amorphous Ge28As9Te63 by ML-r²SCAN+D3 (remark: a learned potential made the glass) → formation energy per atom 0.07 eV atom⁻¹